Estimates, from a fitted model

Columns: ML-estimated bandgap [eV]; ML-estimated bulk modulus [gigapascals]
KGdZnS3 (Cmcm): 3.57 36.1
Cs2ZnSn2S6: 2.87 18.8
Ni2AsClO4: 3.58 74
AgRbS2 (P63mc, hexagonal): 1.92 21.0
LiAsO2: 4.37 33.7
Kr0.89W0.11: 6.79 6.9
KLaSe0.2S1.8: 3.50 40.0
Gd4TiSe3.84S0.16O4: 0.37 82
YCuTi0.4Pt1.6Se6: 0.68 55
Li1.92K0.08SiZnO4: 5.95 91
CdS0.24Te0.76 (F-43m): 1.49 46.5
Sr0.63Ba2.37ZnN2O: 1.49 59
PbB2O3F2: 5.58 79
Ag3SBr0.6I0.4: 1.03 44.5
Ga0.9In0.1P: 2.24 84
Hf2Lu2P4H4O15: 6.04 66
Li2Ba2O3: 4.60 67
Pr4Ti(SO)4: 1.20 94
CuH2O4Ti: 2.78 81
CdYbCsTe3: 1.55 18.5
Y2CuF8: 4.44 77
B6PdCl6: 2.93 14.3
Si0.04Ge0.96O2: 4.94 69
Ba3CsNbO6: 3.83 64
Zn3As1.7P0.3: 0.95 67
GaSb0.51As0.49: 0.80 65
GaCdLa3S7: 2.88 60
Sr3S3BrO8: 5.18 52
Fe4CO4: 1.37 144
AgDyS2: 2.45 63
K2NaLaI6: 3.77 11.8
Cs2Cr2Se7: 1.08 16.4